Neural-network predictions for real and hypothetical materials.

[ML-r²SCAN with HSE06 band edges] hexagonal Rb₂Te₂ [P6̄2m, hexagonal], Rb vacancy defect, in the growth that favours it most (remark: further charges may be stable): defect formation energy with EF halfway between the VBM and CBM = 0.83 eV
[an ML model of the study of a defect (r²SCAN+rVV10, against HSE06's band edges, with one trapped carrier's self-interaction removed)] monoclinic InZnAgSe₃ [Cm, monoclinic], Fr in an interstitial position (remark: further charges may be stable): E_form (mid-gap Fermi level, growth conditions favoring the defect) = 2.49 eV
[ML-r²SCAN with HSE06 band edges] monoclinic BiYNa₂S₄ [P2/m, monoclinic], native S interstitial, in the growth that favours it most (remark: further charges may be stable): defect formation energy with EF halfway between the VBM and CBM = 1.33 eV
[ML-r²SCAN with HSE06 band edges] Li2CdSnS4 [Pmn21], Co on Cd's site, in the growth that favours it most (remark: further charges may be stable): defect formation energy with EF halfway between the VBM and CBM = 0.19 eV
[ML-r²SCAN with HSE06 band edges] CdSiAsP [I212121], As on P's site, in the growth that favours it most (remark: further charges may be stable): defect formation energy with EF halfway between the VBM and CBM = -0.03 eV
[ML-r²SCAN+rVV10 with HSE06 band edges] K4PdP2S8 [P-1], Se on S's site, in the growth that favours it most (remark: further charges may be stable): defect formation energy with EF halfway between the VBM and CBM = 0.07 eV
[ML-r²SCAN with HSE06 band edges] monoclinic GaScLa₂O₆ [P2₁/c, monoclinic], Sc-site Mg, in the growth that favours it most (remark: further charges may be stable): defect formation energy with EF halfway between the VBM and CBM = -1.04 eV
[ML-r²SCAN+rVV10 with HSE06 band edges] orthorhombic AlGaInSb₃ [Imm2, orthorhombic], Ga-site Si, in the growth that favours it most (remark: further charges may be stable): defect formation energy with EF halfway between the VBM and CBM = 0.80 eV